Calculated results with some random noise added

With approximate HSE06, we obtain for F on O's site next to La on Hf's site in monoclinic HfO2 (P21/c) a binding energy (positive if they attract) (F_O(+1) + La_Hf(0) → F_O–La_Hf(+1)) of 0.04 eV.

With approximate HSE06, we obtain for a vacancy–hydrogen defect pair (V<sub>Zr</sub>–H<sub>i</sub>) in monoclinic zirconia (P2<sub>1</sub>/c, monoclinic) (remark: the host may rearrange around v_Zr–H_i(+1); the host may rearrange around v_Zr(0); v_Zr can rearrange into a lower defect) a binding energy (positive if they attract) (Fermi level at the host's own trapped hole's level) of 1.19 eV.

Calculations on a nitrogen–tin defect pair (N<sub>Ge</sub>–Sn<sub>Ge</sub>) in diamond-cubic germanium (Fd-3m, cubic) with approximate HSE06 yield a binding energy (positive if they attract) (between neutral defects) of 0.53 eV.

Calculations on B on Si's site next to interstitial Li in α-quartz SiO2 (P3221) with approximate HSE06 (remark: the host may rearrange around B_Si–Li_i(-2); some electrons of B_Si–Li_i(-2) may be the host's own; B_Si–Li_i(-2) may not be converged; the host may rearrange around Li_i(-1)) yield a binding energy (positive if they attract) (Fermi level at the conduction band's bottom) of 0.02 eV.

With approximate HSE06, we obtain for an aluminum–tantalum defect pair (Al<sub>Zr</sub>–Ta<sub>Hf</sub>) in ordered Hf<sub>0.5</sub>Zr<sub>0.5</sub>O<sub>2</sub> (Pc, monoclinic) (ordered alloy) a binding energy (positive if they attract) (Al_Zr(-1) + Ta_Hf(+1) → Al_Zr–Ta_Hf(0)) of 0.51 eV.

With approximate HSE06, we obtain for a sulfur–carbon defect pair (S<sub>Si</sub>–C<sub>i</sub>) in c-silicon (remark: S_Si–C_i(0) can rearrange into a lower defect; S_Si–C_i(0) has rearranged away from the named sites; S_Si–C_i can rearrange into a lower defect) a binding energy (positive if they attract) (S_Si(0) + C_i(0) → S_Si–C_i(0)) of 2.54 eV.

With approximate HSE06, we obtain for a calcium–calcium defect pair (Ca<sub>Al</sub>–Ca<sub>Al</sub>) in wurtzite aluminum nitride a binding energy (positive if they attract) (Ca_Al(0) + Ca_Al(0) → Ca_Al–Ca_Al(0)) of 0.09 eV.

With approximate HSE06, we obtain for a gallium–tungsten defect pair (Ga<sub>Zn</sub>–W<sub>In</sub>) in IGZO (P2/m, monoclinic) (ordered alloy) a binding energy (positive if they attract) (Ga_Zn(+1) + W_In(+1) → Ga_Zn–W_In(+2)) of -0.17 eV.

Calculations on a gallium–oxygen defect pair (Ga<sub>Si</sub>–O<sub>i</sub>) in zinc-blende Si<sub>0.5</sub>Ge<sub>0.5</sub> (ordered alloy) with approximate HSE06 yield a binding energy (positive if they attract) (between neutral defects) of -0.24 eV.

With approximate HSE06, we obtain for a magnesium–vacancy defect pair (Mg<sub>Ga</sub>–V<sub>N</sub>) in α-gallium nitride a binding energy (positive if they attract) (Mg_Ga(-1) + v_N(+3) → Mg_Ga–v_N(+2)) of 1.62 eV.

Calculations on a magnesium–scandium defect pair (Mg<sub>Ti</sub>–Sc<sub>Ti</sub>) in antiferrodistortive strontium titanate with approximate HSE06 (remark: sensitive to the host's soft mode; the perfect host can distort, which the reference lacks) yield a binding energy (positive if they attract) (Fermi level at the conduction band's bottom) of -0.34 eV.

With approximate HSE06, we obtain for a sulfur–vacancy defect pair (S<sub>N</sub>–V<sub>N</sub>) in c-boron nitride (remark: S_N–v_N(0) can rearrange into a lower defect; S_N–v_N can rearrange into a lower defect; v_N can rearrange into a lower defect) a binding energy (positive if they attract) (S_N(+1) + v_N(-1) → S_N–v_N(0)) of 2.21 eV.

With approximate HSE06, we obtain for a germanium–lanthanum defect pair (Ge<sub>Al</sub>–La<sub>Al</sub>) in alpha-alumina a binding energy (positive if they attract) (between neutral defects) of -0.1 eV.

With approximate HSE06, we obtain for a boron–phosphorus defect pair (B<sub>C</sub>–P<sub>Si</sub>) in 4H-silicon carbide a binding energy (positive if they attract) (between neutral defects) of 4.24 eV.

With approximate HSE06, we obtain for a vacancy–hydrogen defect pair (V<sub>Zr</sub>–H<sub>i</sub>) in zircon-type ZrSiO<sub>4</sub> (remark: the host may rearrange around v_Zr–H_i(+2); a lower state of v_Zr–H_i(+2) may be missing; the host may rearrange around v_Zr(+1); a lower state of v_Zr(+1) may be missing) a binding energy (positive if they attract) (v_Zr(+1) + H_i(+1) → v_Zr–H_i(+2)) of 1.31 eV.

Calculations on a fluorine–fluorine defect pair (F<sub>O</sub>–F<sub>O</sub>) in rock-salt magnesium oxide with approximate HSE06 yield a binding energy (positive if they attract) (F_O(+1) + F_O(+1) → F_O–F_O(+2)) of -0.38 eV.